- elpasolite CLYB: ML-r²SCAN+rVV10 shear modulus 13 GPa
- FrTl2NbS4 (francium thallium niobium sulfide) in I-42m: ML-r²SCAN+rVV10 mean electron effective mass 1.5 m_e
- PbF2(111) (Fm-3m)/GaSe(0001) (P63/mmc): ML-r²SCAN+rVV10 with HSE06 band edges valence offset (film less substrate) -1.9 eV
- KTaO3–Pb0.5Ba0.5ZrO3 heterointerface (substrate: SrZrO3(001)): an ML model of a dielectric-dependent hybrid + spin-orbit coupling (remark: this method failed a lab check) electron barrier from the first layer into the second 1.2 eV